A fitted model's guesses for materials that may not exist.

ML-HSE06+SOC run on junction between Hg0.625Zn0.375S0.8125Te0.1875 and Zn0.0625Cd0.625Mg0.3125S on Zn0.0625Cd0.9375S(001) (remark: this method failed a lab check) finished: conduction band discontinuity ΔE_c (positive if higher in Zn0.0625Cd0.625Mg0.3125S) = 0.89 eV
ML-DFT-r2SCAN run on HfH2/BAs(001) contact finished: interfacial energy γ = 0.96 J/m2
ML-r²SCAN+rVV10 with HSE06 band edges run on monolayer PtSe2/Sb(01-12) (remark: this method failed a lab check) finished: electron Schottky barrier = 0.59 eV
ML-DFT-r2SCAN run on monoclinic GaCu3P8C2N6 (space group No. 3) finished: hole mass = 1.50 m_0
ML-DFT-r2SCAN run on MgGa2/In2AsP(110) contact finished: interfacial energy γ = 0.34 J/m2
ML-DFT-HSE06 run on ZnGeP2 (space group I-42d), Fe on Zn's site (remark: further charges may be stable) finished: (1-/0) CTL above the VBM = 1.24 eV
ML-r²SCAN+rVV10 with HSE06 band edges run on P63/mmc V2AlC(0001) on P63/mmc YCuO2(11-20), fit 2 (remark: this method failed a lab check) finished: electron Schottky barrier = 1.47 eV
ML-DFT-r2SCAN run on Mg2Zn8CdAg3Bi3Te17 (space group I-42m) finished: ε_∞ (r2SCAN) = 9.6
ML-r²SCAN+rVV10 run on tetragonal V2CdGeS2 (space group No. 123) finished: shear modulus = 39.8 GPa
ML-DFT-r2SCAN run on orthorhombic Ra2CaZnSeS3 (space group No. 69) finished: ΔE_f = -1.97 eV atom⁻¹
ML-r²SCAN+rVV10 run on Pm-3m PrB6(111) on P-3m1 SrMg2As2(0001) (remark: this method failed a lab check) finished: separation work = 0.85 J/m2
ML-DFT-r2SCAN run on amorphous Pt98Y2 oxynitride with 6% N (remark: a learned potential made the glass) finished: formation energy per atom = -1.50 eV atom⁻¹
ML-r²SCAN+rVV10 run on tetragonal BePtS2(114) surface (space group No. 131) finished: E_vac − E_VBM = 5.84 eV
ML-r²SCAN+rVV10 run on amorphous Ge28Sb26S29Se17 (remark: a learned potential made the glass) finished: formation energy per atom = -0.11 eV atom⁻¹
ML-DFT-r2SCAN run on amorphous Se71Y21Ta8 oxide (remark: a learned potential made the glass) finished: formation energy per atom = -2.02 eV atom⁻¹
ML-DFT-r2SCAN run on amorphous Zr47Si44Sr9 oxynitride with 40% N (remark: a learned potential made the glass) finished: static dielectric constant = 15.9